# Values estimated by a neural network for possibly hypothetical materials (not calculations)

ML-r2SCAN run on orthorhombic Y₂Zr₆O₁₅ in Amm2, at T = 300 K finished: isotopically pure lattice thermal conductivity = 5.3 W/(m K)
ML-r2SCAN run on orthorhombic MgTiN₂ in Pnma, at T = 300 K finished: isotopically pure lattice thermal conductivity = 19.5 W/(m K)
ML-r2SCAN run on rhombohedral KBO₂ in R3̄c finished: mean lattice thermal conductivity with one isotope of each element at 300 K by the Boltzmann equation in r2SCAN = 0.97 W/(m K)
ML-r2SCAN run on cubic ordered Mg₀.₂₅Zn₀.₇₅Te in P4̄3m finished: mean lattice thermal conductivity with one isotope of each element at 300 K by the Boltzmann equation in r2SCAN = 13.0 W/(m K)
ML-r2SCAN run on monoclinic Sr₃TeO₆ in P2₁/c finished: mean lattice thermal conductivity with one isotope of each element at 300 K by the Boltzmann equation in r2SCAN = 1.93 W/(m K)
ML-r²SCAN+U run on monoclinic Zn₄Pt₉Pb₃O₂₈ in P2/m, at T = 300 K finished: isotopically pure lattice thermal conductivity = 10.4 W/(m K)
ML-r2SCAN run on Be2PdS3 in P4/n, temperature: 300 finished: mean lattice thermal conductivity with one isotope of each element at 300 K by the Boltzmann equation in r2SCAN = 30.8 W/(m K)
ML-r²SCAN+rVV10 run on orthorhombic Au₈SnS₆ in Pna2₁ finished: mean lattice thermal conductivity with one isotope of each element at 300 K by the Boltzmann equation in r2SCAN = 0.66 W/(m K)